Surrogate-model predictions

When chalcopyrite CuInTe₂ (110) with a tetragonal BaNb₇O₉ (001) overlayer is calculated with ML-estimated r²SCAN+rVV10 (remark: this method failed a lab check: work of separation), the work of separation is 0.68 J m⁻².
When Pm-3m LaPb3(110) on Im-3m Nb(110) is calculated with ML-estimated r²SCAN+rVV10, the work of separation is 2.22 J m⁻².
When B1 NaI (100) with a cubic MgPd (100) overlayer is calculated with ML-estimated r²SCAN+rVV10 (remark: this method failed a lab check: work of separation), the work of separation is 0.85 J m⁻².
We ran ML-estimated r²SCAN+rVV10 on Fm-3m Co(100) on Pbca ZnSb(010) (remark: this method failed a lab check: work of separation) and found that its work of separation is 2.29 J m⁻².
We ran ML-estimated r²SCAN+rVV10 on SiO₂ (110) (I4̄2d) with a tetragonal Ba₂OTe (001) overlayer and found that its work of separation is 1.62 J m⁻².
We ran ML-estimated r²SCAN+rVV10 on P-6m2 ZrTe(11-20) on Cmcm CrB(111) and found that its work of separation is 2.29 J m⁻².
We ran ML-estimated r²SCAN+rVV10 on β-Mn-type Mo₃Al₂C (100) with a tetragonal Nb₅Si₃ (100) overlayer and found that its work of separation is 4.29 J m⁻².
We ran ML-estimated r²SCAN+rVV10 on Cmcm ZrSi2(010) on I-42d AgAlTe2(110) (remark: this method failed a lab check: work of separation) and found that its work of separation is 1.58 J m⁻².